Values estimated by a neural network for known or invented materials:

MnAsO3 (P2_1/m) (evaluated at temperature T = 300 K) was studied in ML-r2SCAN+U, where its isotopically pure lattice thermal conductivity equals 4 W/mK.

La3BiS6 (Cmc2_1) (evaluated at temperature T = 300 K) was studied in ML-r2SCAN+rVV10, where its isotopically pure lattice thermal conductivity equals 1.4 W/mK.

As4Te3S3 (Pmc21) (at 300 K) was studied in ML-r2SCAN+rVV10, where its isotopically pure lattice thermal conductivity equals 1.1 W/mK.

Within ML-r2SCAN+rVV10, Ge2TeSe6 (C2/c) is found to have an average lattice thermal conductivity κL at room temperature without isotope scattering (Boltzmann transport equation, r2SCAN) of 0.8 W/mK.

Within ML-r2SCAN+rVV10, YAgSnSe3 (Cmcm) (evaluated at temperature T = 300 K) is found to have an isotopically pure lattice thermal conductivity of 0.8 W/mK.

Sr2CeO4 (P2_1/c) was studied in ML-r2SCAN, where its average lattice thermal conductivity κL at room temperature without isotope scattering (Boltzmann transport equation, r2SCAN) equals 2.7 W/mK.

Within ML-r2SCAN+D4, CsBeVS3 (Pnma) (temperature: 300) is found to have an average lattice thermal conductivity κL at room temperature without isotope scattering (Boltzmann transport equation, r2SCAN) of 3.0 W/mK.

PbTaNbSe4 (Pbcm) was studied in ML-r2SCAN, where its average lattice thermal conductivity κL at room temperature without isotope scattering (Boltzmann transport equation, r2SCAN) equals 3.0 W/mK.